{"compound": "Sr2CaTaO6", "space_group": "Pm", "method": "ML-DFT-r2SCAN", "minimum plasma frequency [eV]": 0.4}
{"compound": "BaYPt₈C₂", "space_group": "P6/mmm", "method": "ML-DFT-r2SCAN", "minimum plasma frequency [eV]": 2.8}
{"compound": "Zr₄PdPt", "space_group": "Cmmm", "method": "ML-DFT-r2SCAN", "minimum plasma frequency [eV]": 4.1}
{"compound": "CaPd4Si2", "space_group": "R-3m", "method": "ML-DFT-r2SCAN", "minimum plasma frequency [eV]": 3.4}
{"compound": "Pd₁₃Ga₂", "space_group": "P1̄", "method": "ML-DFT-r2SCAN", "minimum plasma frequency [eV]": 3.5}
{"compound": "La₂Rh₃Pd₇", "space_group": "I4/mcm", "method": "ML-DFT-r2SCAN", "minimum plasma frequency [eV]": 3.0}
{"compound": "Ru₂RhPt₆", "space_group": "C2/m", "method": "ML-DFT-r2SCAN", "minimum plasma frequency [eV]": 5.1}
{"compound": "BaAgPd2Ga2", "space_group": "P-3m1", "method": "ML-DFT-r2SCAN", "minimum plasma frequency [eV]": 2.2}
{"compound": "MgZr₂Pd₃", "space_group": "P3̄m1", "method": "ML-DFT-r2SCAN", "minimum plasma frequency [eV]": 3.3}
{"compound": "Y4Rh", "space_group": "I41/amd", "method": "ML-DFT-r2SCAN", "minimum plasma frequency [eV]": 1.6}
{"compound": "TiNiCo₃", "space_group": "C2/m", "method": "ML-DFT-r2SCAN", "minimum plasma frequency [eV]": 2.8}
{"compound": "NbSn₂Bi", "space_group": "C2", "method": "ML-r2SCAN+rVV10", "minimum plasma frequency [eV]": 2.9}
{"compound": "ZrNb2Cr8", "space_group": "C2/m", "method": "ML-DFT-r2SCAN", "minimum plasma frequency [eV]": 1.7}
{"compound": "TeSi", "space_group": "P4/nmm", "method": "ML-DFT-r2SCAN", "minimum plasma frequency [eV]": 1.1}
{"compound": "MnFe₂Ni₉", "space_group": "P4/mmm", "method": "ML-DFT-r2SCAN", "minimum plasma frequency [eV]": 5.7}
{"compound": "Lu2Cr6B3MoN3", "space_group": "P21", "method": "ML-DFT-r2SCAN", "minimum plasma frequency [eV]": 0.7}